Estimated by a model fitted to DFT

| compound | functional | remark | result |
|---|---|---|---|
| Pm-3m TbHg(110) on Fm-3m Li2Se(111) | ML-r²SCAN+rVV10 | this method failed a lab check: work of separation | work of separation per unit area 0.7 J/m² |
| Im-3m Li(100) on Cmcm YGe3(001) | ML-r²SCAN+rVV10 | - | work of separation per unit area 1.9 J/m² |
| P63/mmc Hf(0001) on Cmc21 Mg2PN3(100) | ML-r²SCAN+rVV10 | this method failed a lab check: work of separation | work of separation per unit area 2 J/m² |
| AlInP2 (100) [zincblende (110)] on top of CuGaO2 (01-12) | ML-r²SCAN+rVV10 | - | work of separation per unit area 1 J/m² |
| Fd-3m YRh2(100) on Pnma HfSi(210) | ML-r²SCAN+rVV10 | - | work of separation per unit area 3.3 J/m² |
| ThNi2 (10-11) on top of BaSiN2 (010) | ML-r²SCAN+rVV10 | this method failed a lab check: work of separation | work of separation per unit area 0.7 J/m² |
| Ni3Ge (100) on top of TaB2 (10-12) | ML-r²SCAN+rVV10 | - | work of separation per unit area 5.3 J/m² |
| Cd (0001)/WB (112) (α-MoB type) | ML-r²SCAN+rVV10 | this method has passed no lab check, and failed one on pairs that react | interface separation energy 1.7 J/m² |
| Fm-3m ScSe(100) on Pbam Ru5Si3(010) | ML-r²SCAN+rVV10 | - | work of separation per unit area 2.6 J/m² |
| Li (111) on top of rhombohedral Al2O3 (0001) | ML-r²SCAN+rVV10 | this method failed a lab check: work of separation | work of separation per unit area 2.4 J/m² |
| ErMg (100) on top of CoSi (100) | ML-r²SCAN+rVV10 | - | work of separation per unit area 3.4 J/m² |
| Co(0001) on HfC(001) (rock salt structure) | ML-r²SCAN+rVV10 | this method has passed no lab check, and failed one on pairs that react | interface separation energy 3.1 J/m² |
| Fe3Si (111) on top of Bi2Se3 (0001) | ML-r²SCAN+rVV10 | this method failed a lab check: work of separation | work of separation per unit area 2 J/m² |
| Co2FeGa (100) on top of Mg3NF3 (100) | ML-r²SCAN+rVV10 | this method failed a lab check: work of separation | work of separation per unit area 2.2 J/m² |
| Bi12GeO20 (100) on top of SrCeN2 (10-14) | ML-r²SCAN+rVV10 | - | work of separation per unit area 1.2 J/m² |
| Li2Se (110) on top of BaSnO3 (100) | ML-r²SCAN+rVV10 | - | work of separation per unit area 1.3 J/m² |
| Cs2HgO2 (001) on top of CuScS2 (11-20) | ML-r²SCAN+rVV10 | - | work of separation per unit area 0.7 J/m² |
| CaWO4 (001) on top of SrMoO4 (112) | ML-r²SCAN+rVV10 | - | work of separation per unit area 0.9 J/m² |
| P4/mmm MnPt(001) on Pm-3m LaSn3(110) | ML-r²SCAN+rVV10 | - | work of separation per unit area 2.6 J/m² |
| I41/a CaWO4(001) on P-3m1 SrMg2As2(0001) | ML-r²SCAN+rVV10 | - | work of separation per unit area 0.7 J/m² |
| Gd2BiO2 (001) on top of Mo (111) | ML-r²SCAN+rVV10 | - | work of separation per unit area 3.1 J/m² |
| WTe2 (001) on top of KAuO2 (001) | ML-r²SCAN+rVV10 | this method failed a lab check: work of separation | work of separation per unit area 0.2 J/m² |
| cubic C (100) on top of Y2Ti2O7 (100) | ML-r²SCAN+rVV10 | - | work of separation per unit area 1.7 J/m² |
| CuGaSe2 (110) on top of NdPdBi (110) | ML-r²SCAN+rVV10 | - | work of separation per unit area 1 J/m² |